Compound	Symmetry	Case	Theory	Remark	Result
NaY2Tl4In3O10	P3121	-	ML-r2SCAN+rVV10	-	estimated energy band gap 1.86 eV
interface of Zn0.0625Cd0.9375Te with Zn0.125Cd0.875Se0.25Te0.75 on a (001) CdTe substrate	-	-	ML-HSE06+SOC	this method failed a lab check	ΔE_c (Zn0.125Cd0.875Se0.25Te0.75 relative to Zn0.0625Cd0.9375Te) -0.22 eV
tetragonal PrOBr(001)/hexagonal WSe2(0001) interface	-	-	ML-r2SCAN+rVV10 with HSE06 band edges	4f levels left out	ΔE_v (PrOBr relative to WSe2) -2.66 eV
Ni3In4	No. 12	(001)-oriented surface	ML-BEEF-vdW, on RPBE's structures	-	ΔE_ads of H* (DFT, BEEF-vdW) -0.25 eV
KAlP2S7	No. 5	(11-1)-oriented surface	ML-r2SCAN+rVV10	-	E_vac − E_VBM 5.85 eV
NdTaO4	No. 15	(11-1)-oriented surface	ML-DFT-r2SCAN	-	surface energy γ 1.17 J/m2
Cs2SiS3	No. 12	C in an interstitial position (C_i)	an ML model of the study of a defect (r2SCAN, against HSE06's band edges, with one trapped carrier's self-interaction removed)	further charges may be stable	defect formation energy (DFE) with E_F at the center of the band gap, under defect-favoring growth conditions 3.60 eV
AgC4InTe8	P-42m	(001) surface, from the bulk band edges	ML-DFT-HSE06	-	E_vac − E_VBM 4.99 eV